Estimates, from a fitted model

For each compound: ML-estimated enthalpy of formation [eV per atom]; ML-estimated average volume per atom [Å³]; ML-estimated Young's modulus [GPa]; ML-estimated Debye temperature [K]; ML-estimated shear modulus [GPa]
Ag0.1Ge1.9N0.91: 0.06 17.16 90 343 37
KNaMgICl3: -2.01 28.6 26 216 10
ScW2 (P63/mmc): -0.04 18.10 210 316 79
Ca3Nb4: 0.10 24.9 67 264 26
Ba3Ni2GeI6: -1.30 35.2 28 141 10
AlF5: -2.60 12.37 49 389 21
Cu2TiO4: -1.87 10.76 140 451 52
KReH6O7: -1.31 11.64 23 257 9
Na3Li3HgS4: -1.20 19.91 47 290 19
NdS6: -0.87 23.8 34 228 14
H4I2O: -0.62 18.76 13 146 5.3
Re3P7: -0.47 14.59 340 557 140
SbS3: -0.22 24.4 31 209 13
BaVI7: -0.95 40.5 15 103 5.6
PdBr4: -0.26 28.5 19 130 7.2
Ni2ClGa: -0.56 15.24 70 247 26
Mo3Pd2: -0.09 15.11 250 371 90
KB (I41/acd): 0.08 28.0 24 271 10
Ba3Dy2SnS8: -2.04 26.5 67 247 26
Na(AuTe)2: -0.35 26.1 28 132 10
Co2BiMo: 0.11 14.98 140 246 52
Sr2SeS: -2.41 28.7 79 286 32
MnAl6Pd2: -0.51 15.38 160 421 62
Br6K2Ti: -1.70 31.2 19 146 7.2